Estimated by a model fitted to DFT

[ML-estimated HSE06] rhombohedral perovskite LaAlO3, complex of one Sr atom in place of a host La atom and an interstitial K atom at nearest-neighbour separation: binding energy (positive if they attract) (Fermi level at the conduction band's bottom) = 0.28 eV
[ML-predicted HSE06] wurtzite GaN, arsenic atom occupying a nitrogen site paired with yttrium on the gallium site: binding energy (positive if they attract) (As_N(+1) + Y_Ga(0) + h⁺ → As_N–Y_Ga(+2)) = -0.04 eV
[ML-estimated HSE06] diamond cubic Si, O_Si-Sb_Si pair: energy released by the reaction O_Si(0) + Sb_Si(+1) → O_Si–Sb_Si(+1) = 1.21 eV
[ML-DFT-HSE06] monoclinic O2Zr (P2_1/c), iron on the zirconium site complexed with a vanadium interstitial defect: binding energy (Fe(Zr)^{-2} + vanadium(i)^{+1} ⇌ (Fe(Zr)-vanadium(i))^{-1}, positive means attraction) = 1.39 eV
[ML-HSE06] zinc-blende ZnSe (F-43m), arsenic replacing a selenium atom next to a zinc vacancy: equilibrium binding energy at the valence band's top = 1.79 eV
[ML-estimated HSE06] ZB GaAs, F_As-O_As pair: binding energy (positive if they attract) (F_As(+2) + O_As(+1) → F_As–O_As(+3)) = 0.12 eV
[ML-HSE06] quartz-type GeO2, vacancy of O next to interstitial Cu: binding energy of the neutral pair = 1.08 eV
[ML-predicted HSE06] 4H-SiC (P63mc), 1NN complex of an extra H atom between lattice sites with the Ti-on-C substitution: complex binding energy for total charge +1 = 1.19 eV